Surrogate-model predictions

With estimated HSE06, we obtain for Ni_int, q = +1 in HfO2 (polar orthorhombic) a migration barrier of 1.82 eV.